ML estimates for possibly hypothetical materials:

Task: estimate the ML-r2SCAN meta-GGA result for an isolated Sb impurity in face-centered cubic Au.
Answer: ΔH_sol (elemental solute reference) 0.6 eV

Task: estimate the ML-r2SCAN meta-GGA result for Al4BeCuLi3MnSe2Te8 (P1).
Answer: optical dielectric constant calculated with r2SCAN 6.2

Task: estimate the ML-r2SCAN meta-GGA result for Sc2In2SbC2 (C2/m).
Answer: shear modulus of elasticity 36 GPa

Q: What does ML-HSE06 hybrid DFT give for the (101) surface of Rb2Ni3SbO8 (P-1) (from the bulk band edges)?
A: The ionisation energy is 5.1 eV.

Q: What does ML-r2SCAN with HSE06 band edges give for a RhPb2/c-BN(110) Schottky junction (remark: this method failed a lab check)?
A: The n-type barrier height is 2.2 eV.

Q: What does ML-HSE06 + SOC give for the Al0.8125Ga0.1875As0.5625P0.4375/In0.6875Al0.3125As0.4375P0.5625 heterojunction (substrate: AlP0.75Sb0.25(001)) (remark: this method failed a lab check)?
A: The valence band offset ΔEv (positive if lower in In0.6875Al0.3125As0.4375P0.5625) is -0.4 eV.

Task: estimate the ML-r2SCAN+rVV10 result for the ZrN(100)/single-layer PdS2 contact.
Answer: unrelaxed work of separation W_sep 2.8 J/m2

Q: What does ML-r2SCAN meta-GGA give for the (1 2 0) face of CsO3P (Pbcm)?
A: The ionisation energy is 6.2 eV.